# Neural-network predictions for possibly hypothetical materials (not first-principles results)

* KZnVO4 (P21): ML-DFT-r2SCAN maximum e_31,f 0.353 C m⁻²